These calculated values have been blurred a little, so none is exact

approximate HSE06 predicts that N replacing an O atom beside Mg in place of one Hf atom in monoclinic HfO2 has a 0/-3 thermodynamic level below the CBM of 3.11 eV.